{"compound": "CdZnTe₂(110) contacted by PdSi", "method": "ML-r2SCAN with HSE06 band edges", "remark": "this method failed a lab check", "barrier height Φ_Bn [eV]": 0.65}